Surrogate-model predictions

HfO2 (space group Pca21), Ti substituting for Hf paired with a Na atom at an interstitial site; ML-HSE06 (remark: shallow levels aren't counted); -1/-3 thermodynamic level (from VBM) 6.05 eV